# Approximate values from a learned model for possibly hypothetical materials (not calculations)

When intermetallic Al$_{6}$PtNi$_{4}$ (space group Cmcm) is calculated with ML-r2SCAN, the v$_{F}$,rms is 5.86 ×10⁵ m/s.